Estimates for ideal, clean interfaces

When Pm-3m SrTiO3(100) on I41/a SrZnF4(001) is calculated with ML-predicted r2SCAN+rVV10, the ideal work of separation is 1.3 J m-2.
We ran ML-predicted r2SCAN+rVV10 on Re(0001) on W2B(101) (CuAl2 structure) (remark: this method has passed no lab check, and failed one on pairs that react) and found that its ideal work of separation is 5.5 J m-2.